Surrogate-model predictions

Cr (111) [Im-3m] on Zr2Se (010) [Pnnm] / ML-predicted r2SCAN+rVV10 / work of separation 2.96 J/m²
ZrRh3 (110) [Pm-3m] on AgCd2GaS4 (100) [Pmn2_1] / ML-predicted r2SCAN+rVV10 (remark: this method failed a lab check: work of separation) / work of separation 2.26 J/m²
CoSi (110) [P2_13] on ThSe2 (101) [Pnma] / ML-predicted r2SCAN+rVV10 (remark: this method failed a lab check: work of separation) / work of separation 0.87 J/m²
wurtzite-structured ZnO (11−20) with an Ag (001) overlayer / ML-predicted r2SCAN+rVV10 (remark: this method failed a lab check: a work of adhesion's change between two substrates) / work of separation 1.04 J/m²
TaTe2 (20-1) [C2/m] on ZrIr3 (111) [Pm-3m] / ML-predicted r2SCAN+rVV10 / work of separation 1.74 J/m²
Nb3B4 (001) [Immm] on GaSb (110) [F-43m] / ML-predicted r2SCAN+rVV10 (remark: this method failed a lab check: work of separation) / work of separation 2.79 J/m²
Ni5Ge3 (100) [C2] on AgGaTe2 (101) [I-42d] / ML-predicted r2SCAN+rVV10 (remark: this method failed a lab check: work of separation) / work of separation 1.8 J/m²
B13C2 (01-15) [R-3m] on Ru (0001) [P6_3/mmc] / ML-predicted r2SCAN+rVV10 / work of separation 4.37 J/m²
CoPt (001) [P4/mmm] on ScPdSb (110) [F-43m] / ML-predicted r2SCAN+rVV10 (remark: this method failed a lab check: work of separation) / work of separation 2.99 J/m²
Ti3InN (111) [Pm-3m] on TaB2 (0001) [P6/mmm] / ML-predicted r2SCAN+rVV10 / work of separation 5.76 J/m²
VTc (111) [Pm-3m] on Cr2AlC (0001) [P6_3/mmc] / ML-predicted r2SCAN+rVV10 / work of separation 5 J/m²
NiSb2 (101) [Pnnm] on PtSb (10-11) [P6_3/mmc] / ML-predicted r2SCAN+rVV10 / work of separation 1.7 J/m²
Co (100) [Fm-3m] on Nb2B3 (010) [Cmcm] / ML-predicted r2SCAN+rVV10 / work of separation 4.32 J/m²
NiAl(110) on VB(111) (CrB structure) / ML-predicted r2SCAN+rVV10 (remark: this method has passed no lab check, and failed one on pairs that react) / work of separation 3.92 J/m²
P4/mmm CuAu(001) on Pnma TaVO5(100) / ML-predicted r2SCAN+rVV10 (remark: this method failed a lab check: work of separation) / work of separation 0.85 J/m²
TiSi2 (010) [Cmcm] on Pd2B (010) [Pnnm] / ML-predicted r2SCAN+rVV10 / work of separation 2.84 J/m²
P63/mmc La(0001) on Pm-3n Nb3Au(111) / ML-predicted r2SCAN+rVV10 / work of separation 2.97 J/m²
WSi2 (110) [I4/mmm] on AlP (110) [F-43m] / ML-predicted r2SCAN+rVV10 (remark: this method failed a lab check: work of separation) / work of separation 1.8 J/m²
NbB2 (0001) [P6/mmm] on Mn2Au (110) [I4/mmm] / ML-predicted r2SCAN+rVV10 / work of separation 3.81 J/m²
RuO2 (110) [P4_2/mnm] on Sb (0001) [R-3m] / ML-predicted r2SCAN+rVV10 / work of separation 0.97 J/m²
Pm-3m Ba3SnO(110) on P6/mmm MgB2(10-11) / ML-predicted r2SCAN+rVV10 / work of separation 0.92 J/m²
TaN (100) [Fm-3m] on PdTe (0001) [P6_3/mmc] / ML-predicted r2SCAN+rVV10 / work of separation 1.88 J/m²
Fm-3m Co(100) on Cmc21 K2S3(100) / ML-predicted r2SCAN+rVV10 (remark: this method failed a lab check: work of separation) / work of separation 1.87 J/m²
TiAlN2 (001) [P4/mmm] [rock salt (100)] on NbO (110) [Pm-3m] / ML-predicted r2SCAN+rVV10 / work of separation 2.08 J/m²